Estimates, from a fitted model

For each compound: ML-estimated refraction index; ML-estimated band-gap energy [eV]
BaSi2S5 | 2.11, 4.23
Sc2Ti2O7 | 2.33, 3.55
TlCoO3 | 2.98, 1.04
Sn2P2Se5 (P21/c) | 3.58, 1.59
Er2B5F21 (P-1) | 1.33, 10.77
MgCd2H16Br6O8 | 1.67, 4.74
Tl2SeCl6 (Fm-3m) | 2.17, 2.49
RbZnI3 | 1.90, 3.83
Rb3SnBr5 | 1.78, 3.14
BaSi0.8Ge0.2O3 (Pnma) | 1.71, 5.86
Cs2Cu2S3O12 (P213) | 1.61, 2.93
AgCuF3 | 1.76, 2.88
Na5.9H0.1Mg2C4SO16 | 1.51, 6.43
Nd3Al5O12 | 1.88, 5.88
SiGeO4 | 1.62, 6.80
O2H8TeF6 (Fm-3m) | 1.46, 5.36